Machine-learning estimates, not calculations

[ML-r2SCAN+rVV10] Fm-3m K2SnCl6(100) on I4/mmm OsAl2(001): work of separation (WoS) = 0.42 J/m²